hexagonal Rh [P6_3/mmc], single titanium impurity atom
functional: ML-r²SCAN
E_sol relative to the pure solute element: -2.7 eV

cubic Al [Im-3m], single zirconium impurity atom
functional: ML-r²SCAN
E_sol relative to the pure solute element: -1.2 eV